Estimates for ideal, clean interfaces

Crystal, Functional, Remark, Work of separation [J m⁻²]
chromium(110)/zinc fluoride (100), estimated r²SCAN+rVV10, "this method has passed no lab check, and failed one on pairs that react", 2.1
P63/mmc Be(10-11) on Fm-3m Co2MnGe(100), estimated r²SCAN+rVV10, -, 4.4
tetragonal zinc gallium telluride (100)/tetragonal BaCu2O2(001), estimated r²SCAN+rVV10, -, 0.6
rhombohedral antimony(0001)/cubic dysprosium dihydride (111), estimated r²SCAN+rVV10, -, 0.8
Fd-3m ScNi2(100) on I-43d Cu15Si4(100), estimated r²SCAN+rVV10, -, 3.9
hexagonal Zr5Ge3(10-10)/cubic cobalt disilicide (111), estimated r²SCAN+rVV10, -, 3.7
P42/mnm MgH2(100) on Fm-3m NaF(100), estimated r²SCAN+rVV10, -, 0.2
cubic SrHg(110)/tetragonal barium titanate (100), estimated r²SCAN+rVV10, this method failed a lab check: work of separation, 1.9
orthorhombic CsS(011)/tetragonal Ag2BaGeS4(110), estimated r²SCAN+rVV10, -, 0.5
orthorhombic Ba2ZnAs2(010)/tetragonal magnesium antimonate (001), estimated r²SCAN+rVV10, -, 2.2
orthorhombic Pd2B(010)/tetragonal tantalum borate (110), estimated r²SCAN+rVV10, this method failed a lab check: work of separation, 0.9
Fm-3m Ni(111) on P42/mnm V8N(100), estimated r²SCAN+rVV10, -, 5.5
orthorhombic divanadium carbide (110)/cubic rubidium hydride (110), estimated r²SCAN+rVV10, this method failed a lab check: work of separation, 1.2
cubic LiGa(110)/cubic ZrRh3(110), estimated r²SCAN+rVV10, -, 3.4
trigonal MgBe2N2(0001)/trigonal SrMg2As2(0001), estimated r²SCAN+rVV10, -, 0.6
orthorhombic Na3AgO2(110)/cubic cesium fluoride (100), estimated r²SCAN+rVV10, -, 0.5
Pm-3m MgAu(111) on I4/mmm OsAl2(001), estimated r²SCAN+rVV10, this method failed a lab check: work of separation, 2.5
cubic YbHg(111)/rhombohedral lanthanum aluminate (10-11), estimated r²SCAN+rVV10, this method failed a lab check: work of separation, 1.4
cubic lanthanum(110)/rhombohedral NaScO2(0001), estimated r²SCAN+rVV10, this method failed a lab check: work of separation, 1.3
orthorhombic LaOS(110)/hexagonal indium nitride (10-10), estimated r²SCAN+rVV10, -, 1.5
F-43m YNiBi(110) on Fm-3m PbSe(100), estimated r²SCAN+rVV10, -, 1.1
cubic trivanadium silicide (110)/cubic iridium triantimonide (110), estimated r²SCAN+rVV10, this method failed a lab check: work of separation, 3.4
cubic zinc aluminate (110)/cubic copper(I) bromide (110), estimated r²SCAN+rVV10, -, 0.8
orthorhombic dimolybdenum carbide (010)/monoclinic LiTa3O8(010), estimated r²SCAN+rVV10, this method failed a lab check: work of separation, 2.9